melt-quenched amorphous Ge19Ga26Te37S18 | an ML model of a learned potential | density 4.74 g/cm³
melt-quenched amorphous La0.59Ge0.41O1.097N0.406 | an ML model of a learned potential | density 5.49 g/cm³
melt-quenched amorphous 40.2Al2O3-30.8Ta2O5-29.1SiO2 (mol%) | an ML model of a learned potential | density 4.59 g/cm³
melt-quenched amorphous Y0.6Si0.36Ti0.04O1.457N0.162 | an ML model of a learned potential | density 4.28 g/cm³